Surrogate-model predictions for known or invented materials (not first-principles results)

compound  functional  remark  result
In0.125Al0.125Ga0.75As0.375Sb0.625/GaAs0.5625Sb0.4375 on InP(001)  ML-HSE06+SOC  this method failed a lab check  ΔE_c (GaAs₀.₅₆₂₅Sb₀.₄₃₇₅ relative to In₀.₁₂₅Al₀.₁₂₅Ga₀.₇₅As₀.₃₇₅Sb₀.₆₂₅) -0.17 eV
In₀.₄₃₇₅Ga₀.₅₆₂₅As/In₀.₁₂₅Ga₀.₈₇₅As₀.₁₂₅Sb₀.₈₇₅ heterojunction, (001) orientation, at the in-plane lattice constant of GaAs  ML-HSE06+SOC  this method failed a lab check  ΔE_c (In₀.₁₂₅Ga₀.₈₇₅As₀.₁₂₅Sb₀.₈₇₅ relative to In₀.₄₃₇₅Ga₀.₅₆₂₅As) 0.43 eV
Hg₀.₃₁₂₅Zn₀.₆₈₇₅Se₀.₅₆₂₅Te₀.₄₃₇₅/Al₀.₀₆₂₅Ga₀.₉₃₇₅As₀.₅P₀.₅ heterojunction, (001) orientation, at the in-plane lattice constant of InP  ML-HSE06+SOC  this method failed a lab check  ΔE_c (Al₀.₀₆₂₅Ga₀.₉₃₇₅As₀.₅P₀.₅ relative to Hg₀.₃₁₂₅Zn₀.₆₈₇₅Se₀.₅₆₂₅Te₀.₄₃₇₅) 0.28 eV
GaAs₀.₄₃₇₅Sb₀.₅₆₂₅/AlSb heterojunction, (110) orientation, at the in-plane lattice constant of GaSb  ML-HSE06+SOC  this method failed a lab check  ΔE_c (AlSb relative to GaAs₀.₄₃₇₅Sb₀.₅₆₂₅) 0.98 eV
GaAs0.9375P0.0625/AlAs0.6875P0.3125 on GaAs(110)  ML-HSE06+SOC  this method failed a lab check  ΔE_c (AlAs₀.₆₈₇₅P₀.₃₁₂₅ relative to GaAs₀.₉₃₇₅P₀.₀₆₂₅) -0.02 eV
CdS/ZnSe₀.₈₁₂₅Te₀.₁₈₇₅ heterojunction, (001) orientation, at the in-plane lattice constant of In₀.₃₇₅Ga₀.₆₂₅As  ML-HSE06+SOC  this method failed a lab check  ΔE_c (ZnSe₀.₈₁₂₅Te₀.₁₈₇₅ relative to CdS) 0.73 eV
Al₀.₈₁₂₅Ga₀.₁₈₇₅As₀.₅Sb₀.₅/Cd₀.₆₈₇₅Mg₀.₃₁₂₅S₀.₇₅Te₀.₂₅ heterojunction, (001) orientation, at the in-plane lattice constant of In₀.₆₂₅Al₀.₃₇₅As  ML-HSE06+SOC  this method failed a lab check  ΔE_c (Cd₀.₆₈₇₅Mg₀.₃₁₂₅S₀.₇₅Te₀.₂₅ relative to Al₀.₈₁₂₅Ga₀.₁₈₇₅As₀.₅Sb₀.₅) -0.76 eV
In₀.₁₂₅Al₀.₈₇₅P/Al₀.₂₅Ga₀.₇₅As heterojunction, (001) orientation, at the in-plane lattice constant of GaAs  ML-HSE06+SOC  this method failed a lab check  ΔE_c (Al₀.₂₅Ga₀.₇₅As relative to In₀.₁₂₅Al₀.₈₇₅P) 0.39 eV
Al₀.₃₇₅Ga₀.₆₂₅P/Al₀.₈₇₅Ga₀.₁₂₅As₀.₀₆₂₅Sb₀.₉₃₇₅ heterojunction, (110) orientation, at the in-plane lattice constant of Al₀.₆₈₇₅Ga₀.₃₁₂₅Sb  ML-HSE06+SOC  this method failed a lab check  ΔE_c (Al₀.₈₇₅Ga₀.₁₂₅As₀.₀₆₂₅Sb₀.₉₃₇₅ relative to Al₀.₃₇₅Ga₀.₆₂₅P) 1.22 eV
In₀.₈₁₂₅Al₀.₁₈₇₅As₀.₈₇₅P₀.₁₂₅/Al₀.₈₇₅Ga₀.₁₂₅As₀.₂₅Sb₀.₇₅ heterojunction, (110) orientation, at the in-plane lattice constant of InAs₀.₃₁₂₅P₀.₆₈₇₅  ML-HSE06+SOC  this method failed a lab check  ΔE_c (Al₀.₈₇₅Ga₀.₁₂₅As₀.₂₅Sb₀.₇₅ relative to In₀.₈₁₂₅Al₀.₁₈₇₅As₀.₈₇₅P₀.₁₂₅) 0.78 eV
Zn0.5Cd0.5Se/In0.125Al0.125Ga0.75As0.8125Sb0.1875 on In0.81Al0.19As(001)  ML-HSE06+SOC  this method failed a lab check  ΔE_c (In₀.₁₂₅Al₀.₁₂₅Ga₀.₇₅As₀.₈₁₂₅Sb₀.₁₈₇₅ relative to Zn₀.₅Cd₀.₅Se) -0.03 eV
Cd₀.₉₃₇₅Mg₀.₀₆₂₅S₀.₁₈₇₅Se₀.₆₈₇₅Te₀.₁₂₅/In₀.₈₁₂₅Al₀.₁₈₇₅As heterojunction, (110) orientation, at the in-plane lattice constant of CdSe  ML-HSE06+SOC  this method failed a lab check  ΔE_c (In₀.₈₁₂₅Al₀.₁₈₇₅As relative to Cd₀.₉₃₇₅Mg₀.₀₆₂₅S₀.₁₈₇₅Se₀.₆₈₇₅Te₀.₁₂₅) -0.20 eV
In₀.₃₇₅Ga₀.₆₂₅As/Hg₀.₅Zn₀.₅S₀.₅Se₀.₅ heterojunction, (001) orientation, at the in-plane lattice constant of In₀.₃₇₅Ga₀.₆₂₅As  ML-HSE06+SOC  this method failed a lab check  ΔE_c (Hg₀.₅Zn₀.₅S₀.₅Se₀.₅ relative to In₀.₃₇₅Ga₀.₆₂₅As) -0.27 eV
In₀.₅Ga₀.₅P/Al₀.₆₂₅Ga₀.₃₇₅As₀.₃₇₅Sb₀.₆₂₅ heterojunction, (001) orientation, at the in-plane lattice constant of GaAs  ML-HSE06+SOC  this method failed a lab check  ΔE_c (Al₀.₆₂₅Ga₀.₃₇₅As₀.₃₇₅Sb₀.₆₂₅ relative to In₀.₅Ga₀.₅P) 0.00 eV
Zn0.875Cd0.125Se0.1875Te0.8125/GaAs0.0625Sb0.9375 on InP(001)  ML-HSE06+SOC  this method failed a lab check  ΔE_c (GaAs₀.₀₆₂₅Sb₀.₉₃₇₅ relative to Zn₀.₈₇₅Cd₀.₁₂₅Se₀.₁₈₇₅Te₀.₈₁₂₅) -0.22 eV
In₀.₁₈₇₅Al₀.₈₁₂₅As/GaAs₀.₆₈₇₅P₀.₃₁₂₅ heterojunction, (110) orientation, at the in-plane lattice constant of Al₀.₅Ga₀.₅As  ML-HSE06+SOC  this method failed a lab check  ΔE_c (GaAs₀.₆₈₇₅P₀.₃₁₂₅ relative to In₀.₁₈₇₅Al₀.₈₁₂₅As) -0.02 eV
GaAs₀.₈₇₅Sb₀.₁₂₅/In₀.₃₇₅Ga₀.₆₂₅As heterojunction, (110) orientation, at the in-plane lattice constant of InP  ML-HSE06+SOC  this method failed a lab check  ΔE_c (In₀.₃₇₅Ga₀.₆₂₅As relative to GaAs₀.₈₇₅Sb₀.₁₂₅) -0.08 eV
In₀.₃₇₅Ga₀.₆₂₅As₀.₈₁₂₅P₀.₁₈₇₅/In₀.₅Al₀.₄₃₇₅Ga₀.₀₆₂₅As₀.₈₇₅Sb₀.₁₂₅ heterojunction, (001) orientation, at the in-plane lattice constant of InP  ML-HSE06+SOC  this method failed a lab check  ΔE_c (In₀.₅Al₀.₄₃₇₅Ga₀.₀₆₂₅As₀.₈₇₅Sb₀.₁₂₅ relative to In₀.₃₇₅Ga₀.₆₂₅As₀.₈₁₂₅P₀.₁₈₇₅) 0.32 eV
In₀.₃₇₅Al₀.₆₂₅As₀.₃₇₅Sb₀.₆₂₅/In₀.₄₃₇₅Ga₀.₅₆₂₅As₀.₉₃₇₅P₀.₀₆₂₅ heterojunction, (001) orientation, at the in-plane lattice constant of AlAs₀.₂₅Sb₀.₇₅  ML-HSE06+SOC  this method failed a lab check  ΔE_c (In₀.₄₃₇₅Ga₀.₅₆₂₅As₀.₉₃₇₅P₀.₀₆₂₅ relative to In₀.₃₇₅Al₀.₆₂₅As₀.₃₇₅Sb₀.₆₂₅) -1.00 eV
In₀.₁₂₅Ga₀.₈₇₅As/In₀.₄₃₇₅Al₀.₁₂₅Ga₀.₄₃₇₅P heterojunction, (001) orientation, at the in-plane lattice constant of In₀.₁₂₅Al₀.₈₇₅As  ML-HSE06+SOC  this method failed a lab check  ΔE_c (In₀.₄₃₇₅Al₀.₁₂₅Ga₀.₄₃₇₅P relative to In₀.₁₂₅Ga₀.₈₇₅As) 0.46 eV
Al0.75Ga0.25P/In0.125Al0.875P on AlP(110)  ML-HSE06+SOC  this method failed a lab check  ΔE_c (In₀.₁₂₅Al₀.₈₇₅P relative to Al₀.₇₅Ga₀.₂₅P) -0.13 eV
InP/Zn₀.₃₁₂₅Cd₀.₆₈₇₅S₀.₄₃₇₅Se₀.₅₆₂₅ heterojunction, (110) orientation, at the in-plane lattice constant of In₀.₆₂₅Ga₀.₃₇₅As  ML-HSE06+SOC  this method failed a lab check  ΔE_c (Zn₀.₃₁₂₅Cd₀.₆₈₇₅S₀.₄₃₇₅Se₀.₅₆₂₅ relative to InP) -0.12 eV
InAs₀.₈₁₂₅P₀.₁₈₇₅/In₀.₄₃₇₅Al₀.₅₆₂₅As₀.₂₅Sb₀.₇₅ heterojunction, (110) orientation, at the in-plane lattice constant of CdS₀.₇₅Te₀.₂₅  ML-HSE06+SOC  this method failed a lab check  ΔE_c (In₀.₄₃₇₅Al₀.₅₆₂₅As₀.₂₅Sb₀.₇₅ relative to InAs₀.₈₁₂₅P₀.₁₈₇₅) 1.02 eV
In₀.₅Ga₀.₅As₀.₉₃₇₅Sb₀.₀₆₂₅/Zn₀.₃₁₂₅Mg₀.₆₈₇₅S₀.₂₅Se₀.₇₅ heterojunction, (001) orientation, at the in-plane lattice constant of InP  ML-HSE06+SOC  this method failed a lab check  ΔE_c (Zn₀.₃₁₂₅Mg₀.₆₈₇₅S₀.₂₅Se₀.₇₅ relative to In₀.₅Ga₀.₅As₀.₉₃₇₅Sb₀.₀₆₂₅) 0.89 eV